Surrogate-model predictions

We ran ML-estimated r²SCAN+rVV10 on P6222 TaGe2(0001) on Pm-3m MgPd(111) and found that its W<sub>sep</sub> is 2.8 J/m^2.
We ran ML-estimated r²SCAN+rVV10 on Fm-3m ThN(100) on Pm-3m ZrIr3(100) and found that its W<sub>sep</sub> is 4 J/m^2.
When ZnGa<sub>2</sub>Se<sub>4</sub>(100) with a GaAs(100) overlayer is calculated with ML-estimated r²SCAN+rVV10, the W<sub>sep</sub> is 1 J/m^2.
We ran ML-estimated r²SCAN+rVV10 on LaBO<sub>3</sub>(011) with a TiAl(101) overlayer (remark: this method failed a lab check: work of separation) and found that its W<sub>sep</sub> is 1 J/m^2.
We ran ML-estimated r²SCAN+rVV10 on Fm-3m RbF(100) on R-3m AgScO2(01-12) and found that its W<sub>sep</sub> is 0.6 J/m^2.
When Pbca PdSe2(001) on P63/mmc InGaO3(11-20) is calculated with ML-estimated r²SCAN+rVV10, the W<sub>sep</sub> is 0.6 J/m^2.
When Pbam Ru5Si3(110) on Fdd2 Sr3As4(010) is calculated with ML-estimated r²SCAN+rVV10 (remark: this method failed a lab check: work of separation), the W<sub>sep</sub> is 2.3 J/m^2.
We ran ML-estimated r²SCAN+rVV10 on Fm-3m LaH2(111) on P63/m Nb3S4(10-10) and found that its W<sub>sep</sub> is 1.8 J/m^2.